1. sodium hexafluorovanadate(III) (#143): ML-r2SCAN+U (remark: without LO-TO splitting) ω_max(Γ) 545 cm-1
2. germanium disulfide (#43), Ge-site As (As_Ge): ML-DFT-HSE06 (remark: further charges may be stable) E(0/−1) - E_VBM 2.09 eV
3. MnV9Pd3Pt3 (#8): ML-DFT-r2SCAN estimated energy gap 0.00 eV
4. Mg2Ge5O12 (P4/n): ML-DFT-r2SCAN optical permittivity ε_opt 3.21
5. Sr4Ta6O19 (#197): ML-DFT-r2SCAN effective mass (holes) 3.23 m0
6. a-Ti0.9Si0.1O2 in contact with Ge: ML-r2SCAN with hybrid band edges (remark: a learned potential made the glass; this method failed a lab check) conduction-band offset ΔE_c (Ti0.9Si0.1O2 relative to Ge) 1.24 eV
7. amorphous Al82Si18 oxynitride with 34% N: an ML model of a learned potential mass density (ρ) 2.95 g/cm^3
8. ordered Hf0.375Zr0.5Ti0.125Se2 (#186), calculated at 300 K: ML-r2SCAN+rVV10 lattice thermal conductivity κ_l in the absence of isotopic disorder 3.4 W/m-K
9. CsIr2Al9 (#141): ML-DFT-r2SCAN estimated energy gap 0.00 eV
10. a-B2Si2O7 in contact with 1L-WS2: ML-r2SCAN with hybrid band edges (remark: a learned potential made the glass; this method failed a lab check) conduction-band offset ΔE_c (B2Si2O7 relative to WS2) 3.23 eV
11. interface of In0.1875Al0.75Ga0.0625As0.1875P0.8125 with CdMgS (43.75% Cd), (001) orientation, at the in-plane lattice constant of Al0.3125Ga0.6875As: ML-HSE06 + SOC (remark: this method failed a lab check) band offset VBM(In0.1875Al0.75Ga0.0625As0.1875P0.8125) − VBM(Cd0.4375Mg0.5625S) 1.39 eV
12. PrRu2Al10 (#63): ML-DFT-r2SCAN plasma frequency 2.15 eV